Rough figures, taken from calculations and perturbed at random.

The value we adopt for the approximate DFT (r2SCAN) pairing energy for Lu(Hf)[-1] + S(O)[+6] → (Lu(Hf)–S(O))[+5] (energy released on pairing) of substitutional Lu on the Hf site neighboring substitutional S on the O site in monoclinic HfO2 (P2_1/c) (remark: the host may rearrange around Lu_Hf–S_O(+5); Lu_Hf–S_O(+5) may not be converged; the host may rearrange around S_O(+6); S_O(+6) may not be converged; a level of Lu_Hf–S_O may be missing) is 1.59 eV.
With exchange and correlation described by approximate DFT (r2SCAN), the migration energy barrier Em parallel to the (0 0 1) plane for Zn migration by the interstitial mechanism in La2O3 (P-3m1, hexagonal, charge 0) is about 0.80 eV.
For the interface of Ge on Si(111), approximate hybrid DFT (HSE06) gives the valence band lineup (Ge measured from Si) as 1.1 eV.
Approximate hybrid DFT (HSE06) puts the (0/-1) CTL below the CBM for Ga on Si's site next to a vacancy of Si in 4H-SiC (P63mc) (remark: Ga_Si–v_Si(0) can rearrange into a lower defect; Ga_Si–v_Si(-1) can rearrange into a lower defect; Ga_Si–v_Si can rearrange into a lower defect) at about 3.0 eV.
The entry for Mg on In's site next to Si on In's site in bixbyite In2O3 (Ia-3) (remark: the host may rearrange around Mg_In–Si_In(+2)) records the approximate hybrid DFT (HSE06) (+2/+1) CTL below the CBM as about 2.33 eV.
The approximate r²SCAN with HSE06 band edges result for the electron injection barrier of HfNi2Ga on a Ga2AsSb(001) substrate (remark: this method failed its lab check) is about -0.2 eV.
Based on approximate r²SCAN+rVV10, the unrelaxed work of adhesion for Ni(111)/ML PdS2 (remark: the sheet didn't stay whole) is estimated at about 2.15 J m-2.
Approximate HSE06 (Ansatz, unrelaxed) puts the energy change on segregation from the bulk for silicon contacted by amorphous Ti0.50Si0.50 (wide sample 6) with As in place of Si at site 6 of plane 4 (4 neighboring Si atoms) at -0.55 eV.
For substitutional N on the O site in rhombohedral LaAlO3, the (+4/+3) CTL above the VBM at the approximate PBE0 level of theory is about 0.41 eV.
The approximate DFT (r2SCAN) pairing energy for As(Si)[-1] + V(Si)[-2] → (As(Si)–V(Si))[-3] (energy released on pairing) for substitutional As on the Si site neighboring a Si monovacancy in α-quartz SiO2 (remark: As_Si–v_Si(-3) may not be converged; the host may rearrange around v_Si(-2)) is 2.29 eV.
Turning to a Lu3Ti/a-ZrO2 gate stack (remark: a learned potential made the glass), the approximate DFT (r2SCAN) unrelaxed W_sep amounts to about 5.03 J m-2.
Note that the approximate DFT (r2SCAN) E(impurity at interface) − E(impurity in bulk Ge) for S in place of Ge or Si at the interface of Si0.5Ge0.5 on Ge(001) (0.78×10¹⁴ per cm²) (remark: the alloy is an ordered stand-in) is -0.2 eV.
With the approximate hybrid DFT (HSE06) functional, the (+1/0) CTL above the VBM for substitutional Ca on the Ga site neighboring a Ga monovacancy in wurtzite GaN (remark: Ca_Ga–v_Ga(+1) can rearrange into a lower defect; the host may rearrange around Ca_Ga–v_Ga(+1); the host may rearrange around Ca_Ga–v_Ga(0); Ca_Ga–v_Ga can rearrange into a lower defect) works out to 0.75 eV.
For the interface separation energy of P-3m1 Ta2C(0001) on I4/mmm WSi2(001), approximate r²SCAN+rVV10 yields 4.77 J m-2.
Q: What is the approximate HSE06 (Ansatz, unrelaxed) energy change on segregation from the bulk for B_Si at the a-Ti0.33(Si,Ge)0.67/Si0.5Ge0.5 contact (sample 4, plane 5, site 1, neighbours: 1 Ge, 3 Si)? A: about -0.56 eV.
The approximate DFT (r2SCAN) barrier to long-range migration in three dimensions for migration of the Ca interstitial in tetragonal SrTiO3 (q = +2) is 1.20 eV.
The approximate hybrid DFT (HSE06) value of the maximum E_saddle among steps that move the dopant for vacancy-mediated F diffusion on the O sublattice in tetragonal SrTiO3 (q = +3) (remark: The guest and the vacancy have formal charges of one sign, so they may repel, and be kept together only by the definition) is about 0.1 eV.
